Machine-learning estimates, not calculations

When F on O's site next to interstitial Na in alpha-quartz SiO2 [P3221] is calculated with estimated HSE06, the binding energy (positive if they attract) (F_O(+1) + Na_i(+1) → F_O–Na_i(+2)) is -1.07 eV. We ran ML-HSE06 on the Ca_Mo-Nb_Mo pair in molybdenite (MoS2) [P63/mmc] (remark: shallow levels aren't counted) and found that its 0/-1 ionization level above the VBM is 0.2 eV. When the nearest-neighbour configuration of the B-on-Al substitution and Si at a site normally held by O in θ-Al2O3 is calculated with surrogate HSE06 (remark: shallow levels aren't counted), the CBM-referenced depth of ε(0/-1) is 2.39 eV. We ran estimated HSE06 on Y on the Ga sublattice as a nearest neighbour of the Li_In substitutional defect in crystalline InGaZnO4, with Ga and Zn ordered in rows (remark: shallow levels aren't counted) and found that its -1/-2 thermodynamic level below the CBM is 1.78 eV. When the F_Se-O_Se complex in 2H-WSe2 [P63/mmc] is calculated with estimated HSE06 (remark: shallow levels aren't counted), the 0/-1 ionization level above the VBM is 1.4 eV. We ran ML-estimated HSE06 on a nearest-neighbor pair of manganese substituting for aluminum and boron on the lanthanum site in rhombohedral LaAlO3 [R-3c] (remark: shallow levels aren't counted) and found that its +2/+1 level, VBM-referenced is 1.08 eV. We ran estimated r2SCAN on migration of interstitial copper in SiC [F-43m] (3C, charge 0) and found that its migration barrier is 1.28 eV. We ran ML-HSE06 on Br on S's site next to O on S's site in sphalerite (ZnS) and found that its binding energy (positive if they attract) (Br_S(+1) + O_S(0) → Br_S–O_S(+1)) is 0.17 eV. When F on Ge's site next to Se on Ge's site in diamond-cubic Ge [Fd-3m] is calculated with ML-HSE06 (remark: shallow levels aren't counted), the position of the 0/-1 level above the VBM is 0.7 eV. We ran ML-estimated r2SCAN on Co_i^+1 in quartz-type GeO2 and found that its migration enthalpy is 0.3 eV. We ran surrogate HSE06 on interstitial Cu next to interstitial Cu in diamond cubic Si [Fd-3m] (remark: shallow levels aren't counted) and found that its depth of the +1/0 level below the CBM is 0.47 eV. We ran ML-predicted HSE06 on chlorine in place of one nitrogen atom next to yttrium replacing a gallium atom in wurtzite GaN and found that its binding energy of the +2 complex is 0.13 eV. When interstitial Li next to interstitial Si in β-Si3N4 is calculated with estimated HSE06 (remark: shallow levels aren't counted), the ε(+3/+2) above the valence band maximum is 1.91 eV. We ran ML-HSE06 on interstitial N and a single As atom replacing In side by side in zinc-blende InP and found that its binding energy, neutral complex from neutral partners is 1.08 eV. We ran surrogate HSE06 on substitutional La on the Si sublattice paired with interstitial Be in HfSiO4 [I41/amd] and found that its fixed-charge binding energy for La_Si(-1) + Be_i(0) → La_Si–Be_i(-1) is 0.47 eV. When substitutional S on the O sublattice beside Cu substituting for Hf in monoclinic HfO2 [P21/c] is calculated with ML-estimated HSE06, the association energy for Cu_Hf(-1) + S_O(+4) → Cu_Hf–S_O(+3) is 4.6 eV. When Si in place of one O atom next to a vacancy on the Zr site in monoclinic ZrO2 [P21/c] is calculated with ML-HSE06 (remark: shallow levels aren't counted), the transition level above valence band (0/-1) is 3.53 eV. We ran estimated HSE06 on a nearest-neighbor pair of a H_i interstitial and silicon substituting for indium in bixbyite In2O3 and found that its pair binding energy for a Fermi level at the host's own trapped hole's level is 0.3 eV. When the C-on-O substitution directly beside an interstitial Cr atom in Hf0.5Zr0.5O2 in hafnia's polar orthorhombic form, with Hf and Zr in alternate (001) planes is calculated with estimated HSE06 (remark: shallow levels aren't counted), the transition level above valence band (0/-1) is 3.7 eV. We ran ML-predicted DFT (r2SCAN) on interstitial vanadium diffusion in zinc blende gallium phosphide [F-43m] (+3 charge state) and found that its migration barrier is 1.3 eV. We ran ML-HSE06 on substitutional Be on the Zn site next to an empty Zn lattice site in zinc-blende ZnTe and found that its binding energy for Be_Zn(0) + v_Zn(0) → Be_Zn–v_Zn(0) is 0.14 eV. When the Na_i defect as a nearest neighbour of one Te atom in place of a host As atom in ZB GaAs is calculated with estimated HSE06 (remark: shallow levels aren't counted), the +2/0 thermodynamic level (from VBM) is 1.25 eV. When B on La's site next to C on O's site in hexagonal La2O3 [P-3m1] is calculated with surrogate HSE06 (remark: shallow levels aren't counted), the +4/+2 level, VBM-referenced is 2.98 eV. We ran ML-HSE06 on B interstitial in the -1 charge state in Cu2O (cuprite) and found that its migration barrier is 0.98 eV.